# ML estimates (not calculations)

With ML-r2SCAN meta-GGA, we obtain for a Mo3Ge/BeTe(110) Schottky contact an interface energy of 1.7 J/m².

Calculations on a FeCo2Al/AlN(000-1) Schottky contact with ML-r2SCAN meta-GGA yield an interface energy of 3.3 J/m².

Calculations on a RhO2/6H-SiC(0001) Schottky contact with ML-r2SCAN meta-GGA yield an interface energy of -4.8 J/m².

With ML-r2SCAN meta-GGA, we obtain for a NiAs2/Si(110) Schottky contact an interface energy of 0.7 J/m².